ML estimates (not first-principles results):

Within ML-r2SCAN+rVV10, P63/mmc Co(10-10) on P-3m1 CaMg2As2(0001) (remark: this method failed a lab check) is found to have a work of separation (WoS) of 1.81 J/m^2.

Within ML-r2SCAN+rVV10, CaTi₂O₄(001) grown on InF₃(011̄2) (remark: this method failed a lab check) is found to have a work of separation (WoS) of 2.33 J/m^2.

ScPd₃(100) grown on tetragonal ZrO₂(001) was studied in ML-r2SCAN+rVV10 (remark: this method failed a lab check), where its work of separation (WoS) equals 1.94 J/m^2.

NdS(100) grown on LaSF(001) was studied in ML-r2SCAN+rVV10 (remark: this method failed a lab check), where its work of separation (WoS) equals 0.98 J/m^2.

Within ML-r2SCAN+rVV10, Na(110) grown on Ta(110) (remark: this method failed a lab check) is found to have a work of separation (WoS) of 1.39 J/m^2.

P-4m2 AlGaAs2(001) [zincblende (100)] on P-43m Cu3NbSe4(110) was studied in ML-r2SCAN+rVV10 (remark: this method failed a lab check), where its work of separation (WoS) equals 0.85 J/m^2.

Within ML-r2SCAN+rVV10, PbS(110) grown on BP(100) (remark: this method failed a lab check) is found to have a work of separation (WoS) of 1.38 J/m^2.

AlP(110) grown on SiC(100) [F4̄3m], fit 2 was studied in ML-r2SCAN+rVV10 (remark: this method failed a lab check), where its work of separation (WoS) equals 3.21 J/m^2.

Within ML-r2SCAN+rVV10, MgO(100) grown on AgGaTe₂(101) (remark: this method failed a lab check) is found to have a work of separation (WoS) of 0.28 J/m^2.

Within ML-r2SCAN+rVV10, PtSn₂(111) grown on hexagonal Si₃N₄(0001) (remark: this method failed a lab check) is found to have a work of separation (WoS) of 1.79 J/m^2.

Within ML-r2SCAN+rVV10, Na(110) grown on Nb₅Te₄(110) (remark: this method failed a lab check) is found to have a work of separation (WoS) of 0.72 J/m^2.

NaHoS₂(0001) grown on ZnCN₂(110), fit 2 was studied in ML-r2SCAN+rVV10 (remark: this method failed a lab check), where its work of separation (WoS) equals 0.37 J/m^2.

P42/mnm MgF2(100) on Immm K2PtS2(001) was studied in ML-r2SCAN+rVV10 (remark: this method failed a lab check), where its work of separation (WoS) equals 0.24 J/m^2.

CuAlS₂(110) grown on SrMg₂As₂(0001) was studied in ML-r2SCAN+rVV10 (remark: this method failed a lab check), where its work of separation (WoS) equals 0.85 J/m^2.

P63/mmc Mg(10-10) on P6/mmm ZrB2(0001) was studied in ML-r2SCAN+rVV10 (remark: this method failed a lab check), where its work of separation (WoS) equals 3.79 J/m^2.

BaF₂(110) grown on Bi₂Se₃O₁₀(100), fit 3 was studied in ML-r2SCAN+rVV10 (remark: this method failed a lab check), where its work of separation (WoS) equals 0.40 J/m^2.

Fm-3m Rb2S(111) on Fm-3m NaI(100), fit 3 was studied in ML-r2SCAN+rVV10 (remark: this method failed a lab check), where its work of separation (WoS) equals 0.19 J/m^2.

CaSe(100) grown on NdPt₂(111) was studied in ML-r2SCAN+rVV10 (remark: this method failed a lab check), where its work of separation (WoS) equals 1.32 J/m^2.

MgGeAs₂(001) grown on BiOCl(001) was studied in ML-r2SCAN+rVV10 (remark: this method failed a lab check), where its work of separation (WoS) equals 0.34 J/m^2.

Within ML-r2SCAN+rVV10, Fm-3m Al(111) on Pnma TiSi(001) (remark: this method failed a lab check) is found to have a work of separation (WoS) of 2.29 J/m^2.

Within ML-r2SCAN+rVV10, ScS(100) grown on Nb₄N₅(100), fit 2 (remark: this method failed a lab check) is found to have a work of separation (WoS) of 1.51 J/m^2.

InS(010) grown on MgCl₂(0001) was studied in ML-r2SCAN+rVV10 (remark: this method failed a lab check), where its work of separation (WoS) equals 0.14 J/m^2.

AuSn₄(110) grown on WSe₂(0001) was studied in ML-r2SCAN+rVV10 (remark: this method failed a lab check), where its work of separation (WoS) equals 0.33 J/m^2.

Within ML-r2SCAN+rVV10, Fm-3m MgO(100) on Fm-3m LuS(100) (remark: this method failed a lab check) is found to have a work of separation (WoS) of 0.70 J/m^2.